Estimates, from a fitted model

Columns: ML-estimated electrical resistivity [μΩ·cm]; ML-estimated melting point [kelvin]; ML-estimated Vickers hardness [GPa]; ML-estimated thermal conductivity λ [W m⁻¹ K⁻¹]; ML-estimated compression modulus [GPa]
Tm4CdCo3Cu | 54 1132 4.50 13.0 79
Sc0.94Y0.06B2 | 17 2476 18.2 69 192
Ar2Sc3Ti18Au18 | 80 1603 4.90 5.6 149
EuBIr3 | 110 2073 7.5 10.4 211
CeCr2ReB8 | 90 2400 22.8 14.4 248
In8Ir2S | 230 1065 2.95 2.39 80
Sr3Co4Sn13 | 80 990 3.29 6.5 69
Ca3La | 27 1020 0.56 24.2 20.4
Zr2GeC | 38 2417 4.59 25.8 167
La0.4Lu0.6As | 130 2328 4.60 2.47 84
Ga2Ni2In | 12 1167 6.1 66 116
Fe5Ge2 | 90 1405 4.18 11.6 139
Ti2CIr | 37 2286 8.1 27.8 228
Ni2Mn0.97Zr0.03Ga (No. 225) | 35 1406 3.07 25.6 142
SiPt3S | 37 1313 4.85 22.2 173
Ti2Te2As | 150 1509 2.77 5.8 40.7
ErB2Rh2C | 62 1988 9.6 19.7 208
RuC0.2B1.8 | 45 1981 16.5 38.1 284
Sm2TmO2 | 80 2078 5.0 9.3 81
CoRuMnGe | 210 1594 7.3 8.1 206
CaRhSb | 64 1617 4.54 13.6 88
SiNi5B2 | 42 1460 11.4 21.4 223
Sr8Ga16.38Si29.62 | 70 1014 5.9 11.0 71
TaCN | 74 2495 23.9 32.6 339